# Machine-learning estimates

Compound, Method, Remark, Formation energy E_f [eV per atom]
amorphous La38Sr26Sc25Ga11 oxide, ML-r2SCAN, a learned potential made the glass, -3.22